Surrogate-model predictions

crystal  space group  case  functional  result
α-quartz SiO2  -  substitutional arsenic on the oxygen site paired with a lithium interstitial defect (As_O–Li_i)  ML-HSE06  binding energy (positive if they attract) (Fermi level at mid-gap) 1.52 eV
baddeleyite (ZrO2)  -  substitutional gallium on the zirconium site paired with substitutional sulfur on the oxygen site (Ga_Zr–S_O)  ML-estimated HSE06  binding energy (positive if they attract) (Ga_Zr(-1) + S_O(+2) → Ga_Zr–S_O(+1)) 1.82 eV
monoclinic HfO2  No. 14  substitutional iron on the hafnium site paired with substitutional lutetium on the hafnium site (Fe_Hf–Lu_Hf)  ML-estimated HSE06  binding energy (positive if they attract) (Fe_Hf(+1) + Lu_Hf(0) → Fe_Hf–Lu_Hf(+1)) 0.4 eV
4H-SiC  -  substitutional manganese on the silicon site paired with the carbon self-interstitial (Mn_Si–C_i)  ML-predicted HSE06  binding energy (positive if they attract) (Mn_Si(-1) + C_i(+1) → Mn_Si–C_i(0)) 2.2 eV
alpha-Al2O3  No. 167  substitutional carbon on the oxygen site paired with substitutional iodine on the oxygen site (C_O–I_O)  ML-predicted HSE06  binding energy (positive if they attract) (Fermi level at the conduction band's bottom) 0.6 eV